Estimated by a model fitted to DFT

Calculations on the $\mathrm{Cr_{i}}$–$\mathrm{Si_{i}}$ pair in diamond cubic Si with surrogate DFT-HSE06 yield an E$_b$ (neutral pair from neutral constituents, positive means attraction) of 2.28 eV.
Calculations on the $\mathrm{Zn_{Al}}$–$\mathrm{N_{i}}$ pair in alpha-Al$_2$O$_3$ (No. 167) with surrogate DFT-HSE06 yield an E$_b$ (($\mathrm{Zn_{Al}}$-$\mathrm{N_{i}}$)$^{+}$ from $\mathrm{Zn_{Al}}^{-}$ + $\mathrm{N_{i}}^{2+}$, positive means attraction) of 1.38 eV.
Calculations on the $\mathrm{C_{O}}$–$\mathrm{Co_{i}}$ pair in monoclinic ZrO$_2$ with surrogate DFT-HSE06 yield an E$_b$ (($\mathrm{C_{O}}$-$\mathrm{Co_{i}}$)$^{5+}$ from $\mathrm{C_{O}}^{3+}$ + $\mathrm{Co_{i}}^{2+}$, positive means attraction) of -0.14 eV.
Calculations on the $\mathrm{B_{Hf}}$–$\mathrm{Y_{Zr}}$ pair in hafnium zirconium oxide (HfZrO$_4$) (No. 7) (chemically ordered alloy) with estimated DFT-HSE06 yield an E$_b$ (($\mathrm{B_{Hf}}$-$\mathrm{Y_{Zr}}$)$^{4-}$ from $\mathrm{B_{Hf}}^{3-}$ + $\mathrm{Y_{Zr}}^{-}$, positive means attraction) of -0.15 eV.
With ML-DFT-r2SCAN, we obtain for migration of the titanium interstitial in zincblende CdTe (q = +4) a migration barrier of 1.33 eV.
With ML-predicted DFT-HSE06, we obtain for the $\mathrm{C_{O}}$–$\mathrm{Cd_{In}}$ pair in bixbyite In$_2$O$_3$ (No. 206) an E$_b$ (neutral pair from neutral constituents, positive means attraction) of 3.45 eV.
With ML-DFT-HSE06, we obtain for the $\mathrm{Re_{Ga}}$–$\mathrm{O_{i}}$ pair in β-Ga$_2$O$_3$ an E$_b$ (neutral pair from neutral constituents, positive means attraction) of 2.15 eV.
With ML-DFT-r2SCAN, we obtain for diffusion of the $\mathrm{Re_{Hf}}$-$\mathrm{v_{Hf}}$ complex in monoclinic HfO$_2$ (q = -1) a migration barrier of 3.44 eV.
Calculations on Be on Y's site next to In on Y's site in cubic Y2O3 (Ia-3) with ML-estimated DFT-HSE06 yield an E$_b$ (Fermi level in the middle of the gap, positive means attraction) of 0.24 eV.
With estimated DFT-HSE06, we obtain for the $\mathrm{Ta_{C}}$–$\mathrm{Be_{i}}$ pair in 4H-SiC an E$_b$ (($\mathrm{Ta_{C}}$-$\mathrm{Be_{i}}$)$^{0}$ from $\mathrm{Ta_{C}}^{0}$ + $\mathrm{Be_{i}}^{0}$, positive means attraction) of 1.07 eV.
Calculations on the $\mathrm{Sc_{Si}}$–$\mathrm{Li_{i}}$ pair in beta-Si$_3$N$_4$ with estimated DFT-HSE06 (remark: shallow levels aren't counted) yield an ε(0/2−) − E$_v$ of 5.16 eV.
With ML-DFT-HSE06, we obtain for the $\mathrm{Y_{In}}$–$\mathrm{Zn_{Ga}}$ pair in CuAu-type InGaAs$_2$ (chemically ordered alloy) an E$_b$ (($\mathrm{Y_{In}}$-$\mathrm{Zn_{Ga}}$)$^{-}$ from $\mathrm{Y_{In}}^{0}$ + $\mathrm{Zn_{Ga}}^{-}$, positive means attraction) of -0.02 eV.